Estimated by a model fitted to DFT

1. Au [Fm-3m], Nb_Au-V_Au pair, fcc: surrogate r2SCAN migration barrier 1 eV
2. SiC, diffusing Ta interstitials in the +2 charge state, 4H: estimated HSE06 kinetic barrier to long-range diffusion 2.27 eV